Estimates for ideal, clean interfaces

According to ML-r²SCAN+rVV10, the ruthenium dioxide (100) (P4₂/mnm)/molybdenum ditelluride (001) (P2₁/m) interface has a work per unit area to separate the interface into two free surfaces of 0.39 J m⁻².

At the ML-r²SCAN+rVV10 level, the nickel arsenide (101̄0) (P6₃/mmc)/YPt₃(111) (Pm3̄m) interface shows a work per unit area to separate the interface into two free surfaces of 2.59 J m⁻².

At the ML-r²SCAN+rVV10 level, the molybdenum ditelluride (001) (P2₁/m)/RbSmO₂(101̄1) (R3̄m) interface (remark: this method failed a lab check: work of separation) shows a work per unit area to separate the interface into two free surfaces of 0.41 J m⁻².

At the ML-r²SCAN+rVV10 level, P-3m1 CaMg2Bi2(0001) on R-3 NaBiO3(0001) shows a work per unit area to separate the interface into two free surfaces of 1.77 J m⁻².

According to ML-r²SCAN+rVV10, the dizirconium silicide (001) (I4/mcm)/V₈N(100) (P4₂/mnm) interface has a work per unit area to separate the interface into two free surfaces of 4.33 J m⁻².

At the ML-r²SCAN+rVV10 level, the Co₂AlSi₂(011̄1) (P3̄m1)/cadmium chloride (0001) (R3̄m) interface (remark: this method failed a lab check: work of separation) shows a work per unit area to separate the interface into two free surfaces of 0.26 J m⁻².

According to ML-r²SCAN+rVV10, the lanthanum(0001) (P6₃/mmc)/HoTl(100) (Pm3̄m) interface has a work per unit area to separate the interface into two free surfaces of 2.26 J m⁻².

At the ML-r²SCAN+rVV10 level, the tantalum carbide (100) (Fm3̄m)/ScPd₃(110) (Pm3̄m) interface shows a work per unit area to separate the interface into two free surfaces of 2.64 J m⁻².

At the ML-r²SCAN+rVV10 level, the ruthenium aluminide (110) (Pm3̄m)/dinickel silicide (001) (Pnma) interface shows a work per unit area to separate the interface into two free surfaces of 4.2 J m⁻².

At the ML-r²SCAN+rVV10 level, I4/mcm CuAl2(211) on P-6m2 MoC(11-20) shows a work per unit area to separate the interface into two free surfaces of 3.46 J m⁻².

According to ML-r²SCAN+rVV10, the Pt₂Ge₃(001) (Pnma)/Nb₃B₄(001) (Immm) interface has a work per unit area to separate the interface into two free surfaces of 3.62 J m⁻².

At the ML-r²SCAN+rVV10 level, the hafnium(101̄0) (P6₃/mmc)/Ti₂GaN(101̄1) (P6₃/mmc) interface shows a work per unit area to separate the interface into two free surfaces of 3.62 J m⁻².

At the ML-r²SCAN+rVV10 level, the palladium monotelluride (101̄1) (P6₃/mmc)/palladium(110) (Fm3̄m) interface shows a work per unit area to separate the interface into two free surfaces of 2.84 J m⁻².

At the ML-r²SCAN+rVV10 level, the lanthanum(111)/lanthanum oxyorthosilicate (100) (X1 oxyorthosilicate type) interface (remark: this method failed a lab check: a work of adhesion's change between two substrates) shows a reversible work per unit area to separate the interface into two free surfaces of 1.28 J m⁻².

According to ML-r²SCAN+rVV10, the iron(II,III) oxide (100) (Fd3̄m)/AuSn(101̄0) (P6₃/mmc) interface has a work per unit area to separate the interface into two free surfaces of 1.16 J m⁻².

According to ML-r²SCAN+rVV10, the sodium(111) (Im3̄m)/Mn₅Ge₃(101̄0) (P6₃/mcm) interface has a work per unit area to separate the interface into two free surfaces of 1.19 J m⁻².

According to ML-r²SCAN+rVV10, the tin(100) (I4₁/amd)/molybdenum disulfide (0001) (R3m) interface (remark: this method failed a lab check: work of separation) has a work per unit area to separate the interface into two free surfaces of 0.42 J m⁻².

According to ML-r²SCAN+rVV10, the Ru₂Si(010) (Pnma)/VTc(110) (Pm3̄m) interface has a work per unit area to separate the interface into two free surfaces of 5.85 J m⁻².

At the ML-r²SCAN+rVV10 level, the cesium tellurium bromide (111) (Fm3̄m)/tin monosulfide (100) (Pnma) interface shows a work per unit area to separate the interface into two free surfaces of 0.25 J m⁻².

At the ML-r²SCAN+rVV10 level, the barium calcium tungstate (112) (I4/m)/zinc selenide (110) (F4̄3m) interface shows a work per unit area to separate the interface into two free surfaces of 0.87 J m⁻².

According to ML-r²SCAN+rVV10, the TiRe(100) (Pm3̄m)/tantalum(100) (Im3̄m) interface has a work per unit area to separate the interface into two free surfaces of 5.44 J m⁻².

According to ML-r²SCAN+rVV10, Fm-3m Th(100) on Fm-3m DyH2(111) has a work per unit area to separate the interface into two free surfaces of 1.61 J m⁻².

At the ML-r²SCAN+rVV10 level, the potassium(111) (Im3̄m)/samarium(0001) (P6₃/mmc) interface shows a work per unit area to separate the interface into two free surfaces of 0.6 J m⁻².

According to ML-r²SCAN+rVV10, the Nb₅Te₄(100) (I4/m)/Bi₂GeO₅(100) (Cmc2₁) interface (remark: this method failed a lab check: work of separation) has a work per unit area to separate the interface into two free surfaces of 0.32 J m⁻².

At the ML-r²SCAN+rVV10 level, the rhodium(100) (Fm3̄m)/niobium-germanium(110) (Pm3̄n) interface shows a work per unit area to separate the interface into two free surfaces of 5.74 J m⁻².

At the ML-r²SCAN+rVV10 level, Pm-3m HoRh(110) on R-3m CaCN2(11-20) (remark: this method failed a lab check: work of separation) shows a work per unit area to separate the interface into two free surfaces of 1.05 J m⁻².

According to ML-r²SCAN+rVV10, Os(0001) on Pd2Si(0001) (Fe2P structure) (remark: this method has passed no lab check, and failed one on pairs that react) has a reversible work per unit area to separate the interface into two free surfaces of 3.83 J m⁻².

According to ML-r²SCAN+rVV10, the germanium selenide (100) (Pnma)/zinc antimonate (100) (P4₂/mnm) interface has a work per unit area to separate the interface into two free surfaces of 0.48 J m⁻².

According to ML-r²SCAN+rVV10, the ZrRu(110) (Pm3̄m)/dicobalt silicide (100) (Pnma) interface has a work per unit area to separate the interface into two free surfaces of 4.45 J m⁻².

At the ML-r²SCAN+rVV10 level, the antimony(0001)/aluminum fluoride (112̄0) (rhombohedral trifluoride type) interface (remark: this method failed a lab check: a work of adhesion's change between two substrates) shows a reversible work per unit area to separate the interface into two free surfaces of 0.23 J m⁻².

According to ML-r²SCAN+rVV10, the lanthanum dihydride (111) (Fm3̄m)/tantalum triselenide (102̄) (P2₁/m) interface has a work per unit area to separate the interface into two free surfaces of 1.72 J m⁻².

According to ML-r²SCAN+rVV10, I4/mmm MoSi2(110) on P-3m1 TiSe2(0001) has a work per unit area to separate the interface into two free surfaces of 0.97 J m⁻².